At the ML-r²SCAN+rVV10 level, amorphous Mg47Al34B12Si7 oxide (remark: a learned potential made the glass) shows a modulus of elasticity in tension of 116 GPa.